Approximate values from a learned model for possibly hypothetical materials (not simulated directly)

## (201)-oriented BaFePS4 surface (space group Pnma, No. 62), from the bulk band edges
ML-hybrid DFT (HSE06) results
ionisation energy: 5.7 eV